Please note that all values here are machine-learned estimates of the indicated method's results, not actual calculations or measurements. Some random noise has been added.

In this work, the interface segregation energy (referenced to the dopant inside the semiconductor, negative if the best interface site attracts it) for Sn on the Si sublattice placed at the ZrMo2 (relaxed from COD 1522745)-on-Si(001) interface (remark: an idealized interface) at the surrogate r2SCAN meta-GGA level is -1.3 eV.
In this work, the segregation energy (negative when the best interface site is more stable than a site inside the semiconductor) for S on a host lattice site at the interface that Ge(110) forms with Mo (bcc) (remark: an idealized interface) at the surrogate r2SCAN meta-GGA level is about -3.1 eV.
With exchange and correlation described by surrogate r2SCAN meta-GGA, the segregation energy per dopant atom for an extra Na atom between lattice sites in the interfacial region of TiPt3/Si(111) (remark: an idealized interface) is about -2.2 eV.
Within the surrogate r2SCAN meta-GGA approximation, the dopant segregation energy (positive if the dopant prefers the semiconductor interior to every interface site) for the Y (hcp)/Si(110) interface with one Se atom in place of a host Si atom (remark: an idealized interface) takes the value -3.40 eV.
Turning to Zr at an interstitial site at the Si(110) face beneath a layer of Cu3Se2 (remark: an idealized interface), the surrogate r2SCAN meta-GGA segregation energy (minimum dopant energy over interface sites minus its energy within the semiconductor) amounts to -3.51 eV.
System: a substitutional Ge atom at the plane of contact between Ca5Ge3 and Si(001) (remark: an idealized interface); functional: surrogate r2SCAN meta-GGA; minimum segregation energy (interface minus semiconductor interior, at the most favourable site): about 0.05 eV.
For the dopant segregation energy (best interface site relative to the semiconductor interior, negative if the interface is preferred) for B substituting for Ge placed at the VIr3-on-Ge(001) interface (remark: an idealized interface), the surrogate r2SCAN meta-GGA value is -1.14 eV.
For a system consisting of an interface between CaSi and Si(110) containing P on the Si sublattice (remark: an idealized interface), the surrogate r2SCAN meta-GGA segregation energy (dopant energy at the best interface site minus that inside the semiconductor) is about -1.4 eV.
Based on surrogate r2SCAN meta-GGA, the dopant segregation energy for an interstitial Au atom where YPt2 (relaxed from COD 2310882) meets Si(001) (remark: an idealized interface) is estimated at about -2.14 eV.
